# Values estimated by a neural network for real and hypothetical materials (not simulated directly)

Calculations on bromine vacancy (V_Br) diffusion in BrO6P2Pm (P21) (ion charge: 2, path: the easiest) with ML-r2SCAN on a learned potential's paths yield a diffusion barrier of 1.13 eV.
Calculations on hydrogen vacancy (V_H) diffusion in LiCl·H2O (Cmcm) (ion charge: 1, path: the easiest) with ML-HSE06 on a learned potential's paths yield a diffusion barrier of 0.27 eV.